Mn1 Si5 (Cccm) by ML-DFT-r2SCAN → least unscreened plasma energy over polarisations 1.61 eV
Al1 P2 U5 (I4/mcm) by ML-DFT-r2SCAN → least unscreened plasma energy over polarisations 1.93 eV